Machine-learning estimates, not calculations

When Sr₃V₂O₈(01-12) (R-3m)/LaGaO₃(100) (Pnma) is calculated with surrogate r2SCAN+rVV10, the W_sep is 1.52 J/m². We ran surrogate r2SCAN+rVV10 on the V(110)/Zr-terminated ZrB₂(0001) (aluminium diboride structure) interface (remark: this method has passed no lab check, and failed one on pairs that react) and found that its W_sep is 4.44 J/m². When Nb(110) on Al-ended AlB2(0001) (aluminium diboride structure) is calculated with surrogate r2SCAN+rVV10 (remark: this method has passed no lab check, and failed one on pairs that react), the W_sep is 4.14 J/m². We ran surrogate r2SCAN+rVV10 on SrSnO₃(010) (Pnma)/CuGaO₂(01-12) (R-3m) and found that its W_sep is 2 J/m². When Cr₅B₃(001) (I4/mcm)/ScPt₃(100) (Pm-3m) is calculated with surrogate r2SCAN+rVV10, the W_sep is 5.52 J/m². We ran surrogate r2SCAN+rVV10 on GaP(111)B (F-43m)/CdBr₂(0001) (P6₃mc) [4H polytype] and found that its W_sep is 0.23 J/m². We ran surrogate r2SCAN+rVV10 on LaPb₃(111) (Pm-3m)/Mo₃Si(111) (Pm-3n) and found that its W_sep is 2.55 J/m². We ran surrogate r2SCAN+rVV10 on P21/c Co2Al9(101) on C2/m CoGe(001) and found that its W_sep is 3.89 J/m². We ran surrogate r2SCAN+rVV10 on PrCd(110) (Pm-3m)/B₆P(01-12) (R-3m) (remark: this method failed a lab check: work of separation) and found that its W_sep is 2.67 J/m². We ran surrogate r2SCAN+rVV10 on YIr₂(111) (Fd-3m)/TcP₃(100) (Pnma) (remark: this method failed a lab check: work of separation) and found that its W_sep is 3.44 J/m². We ran surrogate r2SCAN+rVV10 on the La(001)/ZrO2-terminated BaZrO₃(001) (cubic perovskite structure) interface (remark: this method failed a lab check: a work of adhesion's change between two substrates) and found that its W_sep is 1.67 J/m². When Re(0001) (P6₃/mmc)/CdS(111)A (F-43m) is calculated with surrogate r2SCAN+rVV10 (remark: this method failed a lab check: work of separation), the W_sep is 2.16 J/m². When P63/mmc Zr(0001) on Pnnm CaBr2(100) is calculated with surrogate r2SCAN+rVV10 (remark: this method failed a lab check: work of separation), the W_sep is 0.97 J/m². We ran surrogate r2SCAN+rVV10 on Ir(111) on Nb2C(01−11) (anti-CdI2 structure) (remark: this method has passed no lab check, and failed one on pairs that react) and found that its W_sep is 4.9 J/m². When the Pt₃Sn(111)/HfGeO₄(001) (scheelite structure) interface is calculated with surrogate r2SCAN+rVV10 (remark: this method failed a lab check: a work of adhesion's change between two substrates), the W_sep is 0.81 J/m². We ran surrogate r2SCAN+rVV10 on Nb₅B₆(010) (Cmmm)/Ag₂SiO₃(001) (P2₁2₁2₁) (remark: this method failed a lab check: work of separation) and found that its W_sep is 3.12 J/m².